Estimates from a network trained on simulations (not calculations)

compound & space group & theory & bulk modulus B [GPa] \\
\hline
rhombohedral RbGdTe$_{2}$ (rubidium gadolinium telluride) & R$\bar{3}$m & ML-r2SCAN & 29 \\
rhombohedral MgTcO$_{3}$ (magnesium technetium oxide) & R$\bar{3}$ & ML-r²SCAN+U & 179 \\
triclinic AlGe (aluminum germanide) & P$\bar{1}$ & ML-r2SCAN & 65 \\
Y16Mo15O48Te & P-1 & ML-r²SCAN+U & 181 \\
monoclinic CoPdGa$_{2}$Te$_{2}$ (cobalt palladium gallium telluride) & P2$_{1}$/c & ML-r2SCAN & 65 \\
triclinic BaPbCr$_{2}$O$_{5}$ (barium lead chromium oxide) & P$\bar{1}$ & ML-r²SCAN+U & 63 \\
orthorhombic Ra(XeF$_{2}$)$_{5}$(AsF$_{6}$)$_{2}$ & Fmmm & ML-r2SCAN & 14 \\
tetragonal Pt$_{6}$FeIr intermetallic & P4/mmm & ML-r2SCAN & 267 \\
monoclinic RhV$_{3}$O$_{9}$ (rhodium vanadium oxide) & C2/c & ML-r2SCAN & 45 \\
BaNi2Mo2N6 & I4/mmm & ML-r2SCAN & 101 \\
orthorhombic HfNb$_{2}$O$_{7}$ (hafnium niobium oxide) & Pnma & ML-r²SCAN+rVV10 & 120 \\
orthorhombic Ti$_{2}$MoC$_{3}$ (titanium molybdenum carbide) & Immm & ML-r2SCAN & 299 \\